Estimates, from a fitted model

For each compound: ML-estimated characteristic Debye temperature [K]; ML-estimated thermal conductivity [W/(cm K)]; ML-estimated formation enthalpy [eV per atom]; ML-estimated volume per atom [Å³]; ML-estimated melting point [K]
TaSe1.8Te0.2 190, 0.034, -0.86, 22, 1578
Ti3P4Pd4 362, 0.040, -0.89, 14.5, 1518
Rh0.64Ru0.36 506, 1.0, 0.00, 13.6, 2172
BaLi2SnPtSe6 199, 0.0073, -1.00, 25, 1056
Tb2Pd3Ge (No. 212) 244, 0.13, -0.95, 18.8, 1624
Ba2CuTe0.21W0.79O6 342, 0.021, -2.45, 13.5, 1881
ErTaMnCrGe2 336, 0.028, -0.48, 16.6, 1654
NdCd2Sb2 199, 0.020, -0.57, 29, 1186
Sc6Al15.85Cu0.15Ru7 419, 0.10, -0.69, 15.9, 1712
NbTiTm (No. 229) 211, 0.13, -0.03, 21, 1600
ErMgTl 249, 0.022, -0.40, 25, 1289
CaMg(GeO3)2 519, 0.054, -2.60, 11.7, 1675
CePt3 225, 0.051, -0.94, 17.8, 1938
Lu2Co3Si5 445, 0.11, -0.71, 14.4, 1739
CaAl0.12Ga1.88 336, 0.13, -0.42, 22, 1189
IrSeO 296, 0.08, -0.61, 14.7, 1528
Tb2Mn3Cu9As7 266, 0.027, -0.43, 15.8, 1294
TaFeSe2 (No. 187) 212, 0.041, -0.67, 18.9, 1460
Li0.88Nb3O0.6N3.4 465, 0.14, -1.37, 10.8, 2166
LuSbP 252, 0.12, -0.93, 23, 1489
V7Fe3B8 827, 0.30, -0.69, 9.3, 2363
FeSb 315, 0.056, -0.08, 17.7, 1295
CoRhPdSn 288, 0.40, -0.33, 14.7, 1443
Gd3Ir 163, 0.030, -0.54, 27, 1435